Estimates from a network trained on simulations

| Compound | Symmetry | Functional | Bulk modulus [GPa] |
|---|---|---|---|
| YbPtRhAs2 | P4/nmm, No. 129 | ML-r2SCAN | 133 |
| Ba4CoAgSb2As | P4/nmm, No. 129 | ML-r²SCAN+rVV10 | 37.1 |
| LaPd4As3 | P4/mmm, No. 123 | ML-r2SCAN | 119 |
| ScMgAg4 | C2/m, No. 12 | ML-r2SCAN | 88 |
| MnAg2H16C18N10 | P-421c, No. 114 | ML-r²SCAN+rVV10 | 19.4 |
| ScMn2Si3Ni18Ge4N | Cmcm | ML-r2SCAN | 191 |
| Ra3Br4Cl2 | P1, No. 1 | ML-r²SCAN+rVV10 | 27.2 |
| Yb2GeSb2Au | P4mm, No. 99 | ML-r2SCAN | 63 |
| Ca2Rh2O5 | R-3m, No. 166 | ML-r²SCAN+U | 145 |
| MgZr4In5 | P4/mmm, No. 123 | ML-r2SCAN | 86 |
| Ba2AcSeO6 | Fm-3m, No. 225 | ML-r2SCAN | 118 |
| Sc6In4RuWN2 | Fm-3m | ML-PBEsol | 118 |